At the ML-DFT-r2SCAN level, LaTaN3 (space group Cm) shows a bulk modulus of 157 GPa.

At the ML-DFT-r2SCAN level, CaHfAg4Fe2 (space group P-6m2) shows a bulk modulus of 85 GPa.

According to ML-DFT-r2SCAN, PrPd3B2 (space group Pbam) has a bulk modulus of 161 GPa.

According to ML-DFT-r2SCAN, La3MgN3 (space group P4/mmm) has a bulk modulus of 102 GPa.

According to ML-r²SCAN+rVV10, RbGdSeS (space group R3m) has a bulk modulus of 43.4 GPa.

According to ML-DFT-r2SCAN, SrYCu2As2 (space group P-3m1) has a bulk modulus of 79 GPa.

According to ML-DFT-r2SCAN, CuScSe2 (space group P2/m) has a bulk modulus of 69 GPa.

According to ML-DFT-r2SCAN, Cs3Ag3Sb2 (space group P1) has a bulk modulus of 14.0 GPa.

According to ML-DFT-r2SCAN, Li2PtSi (space group P4/mmm) has a bulk modulus of 98 GPa.

At the ML-DFT-r2SCAN level, Ba2Sc6Ge2Os4Ru3Rh7 (space group R3) shows a bulk modulus of 136 GPa.

At the ML-DFT-r2SCAN level, Ti6TaNi9 (space group P4/nmm) shows a bulk modulus of 185 GPa.

According to ML-r²SCAN+rVV10, Ce3AsPO (space group P21/m) has a bulk modulus of 64 GPa.

According to ML-DFT-r2SCAN, La3HfC4 (space group R-3m) has a bulk modulus of 117 GPa.

According to ML-r²SCAN+rVV10, Mo4TcN4 (space group I4/m) has a bulk modulus of 333 GPa.

At the ML-r²SCAN+U level, Ni3Rh8TeO18 (space group P2/c) shows a bulk modulus of 202 GPa.

At the ML-DFT-r2SCAN level, AgBC4N4 (space group P-43m) shows a bulk modulus of 26.1 GPa.